Surrogate-model predictions

The N interstitial adjacent to a vacancy left by a missing Al atom in wurtzite AlN was studied in surrogate HSE06, where its energy lowering upon pairing, v_Al(-2) + N_i(0) → v_Al–N_i(-2) equals 2.93 eV.
C on In's site next to O on P's site in zinc-blende InP (F-43m) was studied in ML-HSE06 (remark: shallow levels aren't counted), where its +1/0 thermodynamic level below the CBM equals 0.5 eV.
W on B's site next to interstitial H in h-BN was studied in estimated HSE06 (remark: shallow levels aren't counted), where its +2/+1 ionization level above the VBM equals 1.62 eV.
Within surrogate HSE06, the nearest-neighbour pair of Na substituting for Y and the K_i defect in cubic Y2O3 (remark: shallow levels aren't counted) is found to have a transition level above valence band (+1/-1) of 0.74 eV.
Within ML-HSE06, Mg occupying one C site next to Se at a site normally held by C in diamond (C) (remark: shallow levels aren't counted) is found to have a 0/-1 level, VBM-referenced of 4.76 eV.
Ca on Zr's site next to Fe on Zr's site in monoclinic ZrO2 was studied in surrogate HSE06, where its binding energy with the Fermi level at the conduction band's bottom equals -0.61 eV.
A single Pd atom replacing Si directly beside S on the Si sublattice in c-Si was studied in ML-HSE06, where its energy released by the reaction Pd_Si(0) + S_Si(+1) → Pd_Si–S_Si(+1) equals 1.54 eV.
Ge on In's site next to Y on In's site in In0.5Ga0.5As, with In and Ga in alternate (001) planes (the real alloy is mostly random) was studied in surrogate HSE06, where its binding energy for E_F pinned at the valence band's top equals 0.02 eV.
Nb on Hf's site next to Ti on Hf's site in monoclinic HfO2 was studied in ML-HSE06, where its fixed-charge binding energy (q = -2) equals -0.17 eV.
The -1 state of the interstitial P atom in zinc-blende CdTe was studied in estimated HSE06, where its migration enthalpy equals 0.78 eV.
Within ML-HSE06, In-site Re with an adjacent In vacancy with charge +1 in In2O3 (bixbyite) is found to have a migration barrier of 3.31 eV.
An oxygen atom occupying a hafnium site next to a V_Hf vacancy in HfZrO4 (Pc) (an ordered alloy) was studied in ML-HSE06, where its binding energy of the complex formed via O_Hf(0) + v_Hf(-4) → O_Hf–v_Hf(-4) equals 0.99 eV.